monoclinic Ba1 Np1 Rb2 S4 (P2/m) / ML-r2SCAN+rVV10 and PBEsol+U / static permittivity: 11.8
cubic C1 Mg7 O8 (Fm-3m) / ML-r2SCAN+U / bulk modulus: 165 GPa
PtNb electrode on amorphous Al2O3 / ML-r2SCAN meta-GGA (remark: a learned potential made the glass) / unrelaxed work of separation: 2.32 J/m²
triclinic Pd10 Ru1 Sc1 Sn1 Ta1 Ti6 (P1) / ML-r2SCAN meta-GGA / plasma frequency: 2.40 eV
TaHfCaOx glass (Ta:Hf:Ca = 50:32:18) / ML-r2SCAN+rVV10 (remark: a learned potential made the glass) / density: 7.66 g/cm³
cubic Na2 Pt3 Rh1 Se8 (Fd-3m) / ML-r2SCAN+rVV10 / shear modulus: 18.7 GPa
In0.3125Ga0.6875As0.1875Sb0.8125/AlGaSb (Al content 62.5%), (001) orientation, at the in-plane lattice constant of GaSb / ML-HSE06 + SOC (remark: this method failed a lab check) / electron barrier from the first layer into the second: 0.76 eV
orthorhombic Ba1 Cd1 Hf1 Te4 (Ama2), (010) slab / ML-r2SCAN+rVV10 / surface energy: 0.34 J/m²